compound, symmetry, functional, valence-band spin splitting Δv [meV]
H2CdSeBr2, "Cmc2_1, no. 36", ML-r2SCAN + spin-orbit coupling, 3.72
ScF3, R-3, ML-r2SCAN + spin-orbit coupling, 0.00
Ca9B2C4Cl8, "Cmcm, no. 63", ML-r2SCAN + spin-orbit coupling, 0.00
Cs3Bi2LaS6, "C2/m, no. 12", ML-r2SCAN + spin-orbit coupling, 0.00
K4PbI6, "R-3c, no. 167", ML-r2SCAN + spin-orbit coupling, 0.00
FrRb3Cu8I12, "Pn-3m, no. 224", ML-r2SCAN + spin-orbit coupling, 0.00
Na2F2Se, "C2/c, no. 15", ML-r2SCAN + spin-orbit coupling, 0.00
AgTa3O8, C2/m, ML-r2SCAN + spin-orbit coupling, 0.00
H19C25Br2N3O7, "Cc, no. 9", ML-r2SCAN + spin-orbit coupling, 0.07
K6SrCaCd4F18, "P-3m1, no. 164", ML-r2SCAN + spin-orbit coupling, 0.00
C15H15Br2Fe2N3O3, "P-1, no. 2", ML-r2SCAN + spin-orbit coupling, 0.00
C10H4Br5NO2S, "P-1, no. 2", ML-r2SCAN + spin-orbit coupling, 0.00